Machine-learning estimates for real and hypothetical materials.

- (112) orthorhombic MnCo2B4 surface [Immm]: ML-DFT-r2SCAN surface energy 2.00 J/m2
- Sr3In2P4 [C2/c], Mg on In's site: ML-r2SCAN with HSE06 band edges (remark: further charges may be stable) transition level above valence band (0/-1) 0.02 eV
- (111) cubic Pd2Zn3Si surface [Fd-3m]: ML-DFT-r2SCAN adsorption energy of CO by r2SCAN -0.81 eV
- Ag19Ga15Se66 glass: ML-r2SCAN+rVV10 (remark: a learned potential made the glass) formation energy -0.18 eV/atom
- orthorhombic FrRbTiBr5 [Pmm2]: ML-r2SCAN+U+rVV10 mean electron effective mass 7.7 m_e
- rhombohedral BaPd6Al12 [R-3m], neutral vacancy on the barium sublattice (V_Ba), Ba-rich: ML-DFT-r2SCAN formation energy 3.15 eV
- (116) tetragonal YMnFeGe2 surface [I-4m2]: ML-DFT-r2SCAN work function 3.94 eV
- amorphous Ge44Te43Se13: ML-r2SCAN+rVV10 (remark: a learned potential made the glass) Young's modulus 26.2 GPa
- CuBrOCl [Cc]: ML-HSEsol static dielectric constant 6.30
- monoclinic RaAl2O4 [Pc]: ML-DFT-r2SCAN electronic permittivity 2.92
- 51.9HfO2–17.3Lu2O3–24.7MgO–6.2Al2O3 glass (mol%): ML-r2SCAN+rVV10 (remark: a learned potential made the glass) formation energy -3.57 eV/atom
- orthorhombic RaHfSe3 [Pnma], pair of Ra_Hf and Hf_Ra antisite defects, charge: 0: ML-DFT-r2SCAN energy to exchange two nearby atoms 3.97 eV
- Be2HgZnSe4 [Pmn21], (010) surface: ML-r2SCAN+rVV10 ionization energy 5.97 eV
- amorphous Al50K31P19 oxide: ML-r2SCAN+rVV10 (remark: a learned potential made the glass) Young's modulus 49.5 GPa
- Cu [Fm-3m], dilute Mn solute: ML-DFT-r2SCAN heat of solution from its element 0.16 eV
- orthorhombic Y3Sc2Pt3 [Immm]: ML-DFT-r2SCAN bulk modulus 94 GPa